Values estimated by a neural network for known or invented materials (not calculations)

Ce2AgAu2 [P4/mbm]; ML-DFT (r2SCAN); imaginary part of the dielectric constant due to interband transitions at 3 eV: 7.1
Ta2NiLi [I4/mmm, #139]; ML-DFT (r2SCAN); imaginary part of the dielectric constant due to interband transitions at 3 eV: 15
Sc2Pd2TaFe3 [Pm, #6]; ML-DFT (r2SCAN); imaginary part of the dielectric constant due to interband transitions at 3 eV: 15
Cu2GeTe2S [Cmc21]; ML-r2SCAN+rVV10; imaginary part of the dielectric constant due to interband transitions at 3 eV: 9
CaMg2Au4Zn [R-3m, #166]; ML-DFT (r2SCAN); imaginary part of the dielectric constant due to interband transitions at 3 eV: 6.8
CuMo4S8 [F-43m, #216]; ML-DFT (r2SCAN); imaginary part of the dielectric constant due to interband transitions at 3 eV: 11
NbV4Pd5 [P4/mmm, #123]; ML-DFT (r2SCAN); imaginary part of the dielectric constant due to interband transitions at 3 eV: 17
Y5Sb4Se [Immm, #71]; ML-r2SCAN+rVV10; imaginary part of the dielectric constant due to interband transitions at 3 eV: 11
Ta2PtAs [Amm2]; ML-DFT (r2SCAN); imaginary part of the dielectric constant due to interband transitions at 3 eV: 18
VW4Mo [P-3m1, #164]; ML-DFT (r2SCAN); imaginary part of the dielectric constant due to interband transitions at 3 eV: 21
SrSc4GaWN4 [R3m]; ML-DFT (r2SCAN); imaginary part of the dielectric constant due to interband transitions at 3 eV: 7.7
Al2IrSe [Amm2, #38]; ML-DFT (r2SCAN); imaginary part of the dielectric constant due to interband transitions at 3 eV: 8
Y7Ge2Te6Pd [P21/m, #11]; ML-DFT (r2SCAN); imaginary part of the dielectric constant due to interband transitions at 3 eV: 9
SrAuSn2 [P21/m, #11]; ML-DFT (r2SCAN); imaginary part of the dielectric constant due to interband transitions at 3 eV: 15
NiRuAs [F-43m]; ML-DFT (r2SCAN); imaginary part of the dielectric constant due to interband transitions at 3 eV: 10
LaCoAl4 [Pmma, #51]; ML-r2SCAN+rVV10; imaginary part of the dielectric constant due to interband transitions at 3 eV: 18
Ba6LaZn8BRh8 [P-6, #174]; ML-DFT (r2SCAN); imaginary part of the dielectric constant due to interband transitions at 3 eV: 11
V2RuRh [Amm2, #38]; ML-DFT (r2SCAN); imaginary part of the dielectric constant due to interband transitions at 3 eV: 31
HoRe2Ge2 [I4/mmm, #139]; ML-DFT (r2SCAN); imaginary part of the dielectric constant due to interband transitions at 3 eV: 15
Ta2PAl3 [P63/mmc]; ML-DFT (r2SCAN); imaginary part of the dielectric constant due to interband transitions at 3 eV: 17
Ni8SiP2 [P-3, #147]; ML-DFT (r2SCAN); imaginary part of the dielectric constant due to interband transitions at 3 eV: 11
MnIrPtGa [F-43m, #216]; ML-DFT (r2SCAN); imaginary part of the dielectric constant due to interband transitions at 3 eV: 14
MgNi5Sn2 [Pbam, #55]; ML-DFT (r2SCAN); imaginary part of the dielectric constant due to interband transitions at 3 eV: 8
Si3Ni2IrGa3 [P-62m, #189]; ML-DFT (r2SCAN); imaginary part of the dielectric constant due to interband transitions at 3 eV: 18